Estimated by a model fitted to DFT

| formula | symmetry | case | theory | result |
|---|---|---|---|---|
| 4H-SiC | - | complex formed by copper at an interstitial site and a boron dopant on a silicon site | ML-predicted HSE | E$_{bind}$ (positive if bound) for neutral pair from neutral constituents 3.9 eV |
| monoclinic ordered Hf$_{0.5}$Zr$_{0.5}$O$_{2}$ | Pc | complex formed by an oxygen interstitial and a lanthanum dopant on a zirconium site, ordered alloy | ML-estimated HSE | E$_{bind}$ (positive if bound) for La$_\text{Zr}$ (q = 0) + O$_\text{i}$ (q = +2) ⇌ (La$_\text{Zr}$-O$_\text{i}$) (q = +2) 0.87 eV |
| quartz (SiO$_{2}$) | P3$_{2}$21 | complex formed by hydrogen at an interstitial site and a zinc dopant on a silicon site | surrogate HSE | E$_{bind}$ (positive if bound) for neutral pair from neutral constituents 6.09 eV |
| zinc blende BN | - | complex formed by hydrogen at an interstitial site and a hafnium dopant on a boron site | surrogate HSE | E$_{bind}$ (positive if bound) for Hf$_\text{B}$ (q = +1) + H$_\text{i}$ (q = -1) ⇌ (Hf$_\text{B}$-H$_\text{i}$) (q = 0) 2.44 eV |
| α-quartz GeO$_{2}$ | P3$_{1}$21 | complex formed by nickel at an interstitial site and an aluminum dopant on a germanium site | surrogate HSE | E$_{bind}$ (positive if bound) for Fermi level at the host's own trapped hole's level 0.32 eV |
| cubic GaAs | - | complex formed by a tin dopant on a gallium site and a lanthanum dopant on a gallium site | ML-predicted HSE | E$_{bind}$ (positive if bound) for La$_\text{Ga}$ (q = 0) + Sn$_\text{Ga}$ (q = +1) ⇌ (La$_\text{Ga}$-Sn$_\text{Ga}$) (q = +1) -0.01 eV |
| monoclinic Ga1 In1 O4 Zn1 | P2/m | complex formed by vanadium at an interstitial site and a strontium dopant on a zinc site, ordered alloy | surrogate HSE | E$_{bind}$ (positive if bound) for n-type limit, E$_{F}$ = E$_{c}$ 0.27 eV |
| α-GaN | - | complex formed by lithium at an interstitial site and the gallium vacancy | ML-predicted HSE | E$_{bind}$ (positive if bound) for V$_\text{Ga}$ (q = 0) + Li$_\text{i}$ (q = +1) ⇌ (V$_\text{Ga}$-Li$_\text{i}$) (q = +1) 1.09 eV |
| diamond cubic Si | - | complex formed by oxygen at an interstitial site and manganese at an interstitial site | estimated HSE | E$_{bind}$ (positive if bound) for n-type limit, E$_{F}$ = E$_{c}$ 0.65 eV |
| bixbyite In$_{2}$O$_{3}$ | Ia$\bar{3}$ | complex formed by a rhenium dopant on an indium site and a lanthanum dopant on an indium site | ML-HSE | E$_{bind}$ (positive if bound) for La$_\text{In}$ (q = 0) + Re$_\text{In}$ (q = +2) ⇌ (La$_\text{In}$-Re$_\text{In}$) (q = +2) 0.21 eV |
| ceria (CeO2) | Fm-3m | C on Ce's site next to interstitial K | ML-estimated HSE | E$_{bind}$ (positive if bound) for C$_\text{Ce}$ (q = +4) + K$_\text{i}$ (q = +1) ⇌ (C$_\text{Ce}$-K$_\text{i}$) (q = +5) 0.39 eV |
| beta-Ga$_{2}$O$_{3}$ | - | complex formed by a copper dopant on a gallium site and a carbon dopant on an oxygen site | ML-predicted HSE | E$_{bind}$ (positive if bound) for C$_\text{O}$ (q = +1) + Cu$_\text{Ga}$ (q = -1) ⇌ (C$_\text{O}$-Cu$_\text{Ga}$) (q = 0) 2.57 eV |